ML estimates for known or invented materials (not calculations)

- Pnma GeS(001)/Pnma Pt₂Ge₃(100) interface: ML-r2SCAN+rVV10 (remark: this method failed a lab check) ideal work of separation 1.22 J/m²